# Surrogate-model predictions for possibly hypothetical materials (not first-principles results)

## calcium aluminum oxide Ca2Al2O5 (P4122), (110) facet, from the bulk band edges
ML-DFT-HSE06 results
E_vac − E_VBM: 5.63 eV

## cobalt beryllium silicide Co2Be3Si (P4mm)
ML-DFT-r2SCAN results
modulus of rigidity (G): 128 GPa

## COVCl6 (I213)
ML-DFT-HSE06 results
predicted band gap Eg: 3.25 eV

## (Ag,Zr)Ox-inserted amorphous SiO2/HfO2 (inserted cations: 50% Ag, 50% Zr)
ML-DFT-r2SCAN results
remark: a learned potential made the glass; this method failed a lab check; the HfO2 is largely crystalline
ΔVth: -0.677 V

## PtS2Cl6 (P-1)
ML-DFT-HSE06 results
electronic part of the relative permittivity (εel): 3.82

## Cu2InTiO6 (C2/c)
ML-r2SCAN+U results
predicted band gap Eg: 0.35 eV

## Na16Mn8Te7IrO48 (Pmn21)
ML-r2SCAN+rVV10 results
heat of formation: -1.72 eV/atom

## Bi6Cl4O3F8 (C2/c)
ML-DFT-r2SCAN results
electronic part of the relative permittivity (εel): 4.28

## Yb2Pd5Ga5 (Pmmm)
ML-DFT-r2SCAN results
heat of formation: -0.78 eV/atom

## calcium zirconium nickel germanide Ca3Zr4Ni3Ge9 (C2/m)
ML-DFT-r2SCAN results
K0: 103 GPa

## Sr4Ag3Au intermetallic (Pm)
ML-DFT-r2SCAN results
K0: 33.2 GPa

## TiIr/InP (110) Schottky contact
ML-DFT-r2SCAN results
areal energy density of the interface: 0.50 J/m²